Estimates for ideal, clean interfaces

Sc-terminated ScB2(0001) with a Pt3Sn(111) overlayer
functional: ML-estimated r2SCAN+rVV10
remark: this method has passed no lab check, and failed one on pairs that react
W_sep: 4.34 J m⁻²

HfPdSn(110) with a Nb3Au(110) overlayer
functional: ML-estimated r2SCAN+rVV10
remark: this method failed a lab check: work of separation
W_sep: 3.59 J m⁻²

Bi2SiO5(100) with a SrHg(100) overlayer
functional: ML-estimated r2SCAN+rVV10
remark: this method failed a lab check: work of separation
W_sep: 2.54 J m⁻²

P63/mmc ScTe(10-10) on R-3m RbTbSe2(11-20)
functional: ML-estimated r2SCAN+rVV10
remark: this method failed a lab check: work of separation
W_sep: 0.5 J m⁻²